{"formula": "Al₂Ge₂O₇", "sg": "Fd3̄m", "xc": "ML-r2SCAN meta-GGA", "bulk modulus K [GPa]": 261}
{"formula": "Al₃Ca₉Cu₆Ga₁₄Y₂", "sg": "C2", "xc": "ML-r2SCAN meta-GGA", "bulk modulus K [GPa]": 64}
{"formula": "In₄La₅Mg₄", "sg": "I4/m", "xc": "ML-r2SCAN meta-GGA", "bulk modulus K [GPa]": 43}
{"formula": "Ba₃GaPt₂Zn₈", "sg": "Pmmn", "xc": "ML-r2SCAN meta-GGA", "bulk modulus K [GPa]": 49}
{"formula": "Ge₂InLaMg", "sg": "P3m1", "xc": "ML-r2SCAN meta-GGA", "bulk modulus K [GPa]": 61}
{"formula": "Co₄O₂₄Se₃Te₃", "sg": "P2₁/c", "xc": "ML-r²SCAN+U+rVV10", "bulk modulus K [GPa]": 76}
{"formula": "C₁₆H₁₆Mo₂O₁₀Am", "sg": "P1", "xc": "ML-r²SCAN+rVV10", "bulk modulus K [GPa]": 18}
{"formula": "HfSSbZr", "sg": "P6₃mc", "xc": "ML-r2SCAN meta-GGA", "bulk modulus K [GPa]": 118}